Formula  Theory  Remark  E_c(second layer) - E_c(first layer) [eV]
junction between Si1−xGex (x = 0.71875) and Si1−xGex (x = 0.96875) (substrate: Si0.75Ge0.25(001))  ML-HSE06 + spin-orbit coupling  this method failed a lab check  0.11